Machine-learning estimates, not calculations

surrogate HSE06 gives interstitial K next to interstitial K in monoclinic HfO2 (remark: shallow levels aren't counted) a transition level below conduction band (+2/0) of 0.52 eV.